Surrogate-model predictions for materials that may not exist.

Li6Pa3Mn6Cr6O29 [Cm, monoclinic] by ML-r2SCAN+U+rVV10 -> estimated band gap 0.78 eV
La6In5OsPd2 [Pmn21] by ML-r²SCAN -> estimated band gap 0.00 eV